Machine-learning estimates for possibly hypothetical materials (not calculations)

ML-r2SCAN meta-GGA predicts that the (1 0 0) face of RbPN₂ in C2/c has an ionisation energy of 2.5 eV.